Q: What does ML-DFT-r2SCAN give for amorphous Si75La25 oxynitride with 20% N (remark: a learned potential made the glass)?
A: The formation energy per atom (ΔEf) is -2.70 eV atom⁻¹.

Task: estimate the ML-r²SCAN+rVV10 with HSE06 band edges result for CaH2(001) contacted by hexagonal C(0001) (remark: this method failed a lab check).
Answer: electron injection barrier 3.51 eV

Q: What does ML-r²SCAN+rVV10 give for the TiAl(101)/VN(110) interface (remark: this method failed a lab check)?
A: The separation work is 3.95 J m-2.

Q: What does ML-r²SCAN with HSE06 band edges give for YB12 on Ga2AsSb(001) (remark: this method failed a lab check)?
A: The electron injection barrier is 0.07 eV.

Q: What does ML-DFT-HSE06 give for a Bi_Ge center in ordered CdGe0.5Si0.5As2 (I-4) (remark: further charges may be stable)?
A: The (+/0) thermodynamic transition level above the valence band edge is 0.82 eV.

Task: estimate the ML-DFT-r2SCAN result for Cs4NpF10 (C2/m).
Answer: effective mass of a hole (m*h) 41 mₑ

Q: What does ML-r²SCAN+rVV10 give for the Bi(0001)/ZnGa2O4(001) interface (remark: this method failed a lab check)?
A: The separation work is 0.49 J m-2.

Task: estimate the ML-r²SCANh result for ZnAlAsS (Pmn21) (remark: without LO-TO splitting).
Answer: maximum zone-center phonon frequency (no LO-TO splitting) 425 cm^-1

Q: What does ML-DFT-r2SCAN give for amorphous Si44Y28N28 oxynitride with 20% N (remark: a learned potential made the glass)?
A: The low-frequency dielectric constant is 11.2.

Task: estimate the ML-r²SCAN and r²SCAN+rVV10 result for Sr4SbAsO (I4mm).
Answer: ion-clamped dielectric constant 6.87

Q: What does ML-r²SCAN+U give for a neutral V_Sr center in SrLaAlO4 (Imma) (Sr-rich conditions)?
A: The formation enthalpy is 8.47 eV.

Task: estimate the ML model of the study of adsorption in HSE06+D4 (starting from r²SCAN's structures) result for Ti2Pt3 (105) (Immm).
Answer: adsorption energy of hydrogen from HSE06 with the D4 dispersion correction -0.78 eV

Task: estimate the ML-DFT-r2SCAN result for GaAs(110) covered by PdSn3.
Answer: interfacial energy σ 0.67 J m-2

Q: What does ML-r²SCAN+rVV10 give for SnTe2F6 (112) (P-1)?
A: The VBM depth below vacuum is 6.85 eV.

Task: estimate the ML-DFT-r2SCAN result for Ca2MoO5 (100) (C2) (from the bulk band edges).
Answer: VBM depth below vacuum 5.66 eV

Q: What does ML-r²SCAN+rVV10 give for non-crystalline P–Se (18 at.% P and 82 at.% Se) (remark: a learned potential made the glass)?
A: The formation energy per atom (E_form) is 0.06 eV atom⁻¹.